Surrogate-model predictions

surrogate r2SCAN+rVV10 run on marcasite-type NiSb2(010) with a hexagonal WC(10-11) overlayer finished: work of separation = 2.45 J/m²
surrogate r2SCAN+rVV10 run on Fm-3m VN(100) on I-43m Ca4Al6O13(100) (remark: this method failed a lab check: work of separation) finished: work of separation = 0.91 J/m²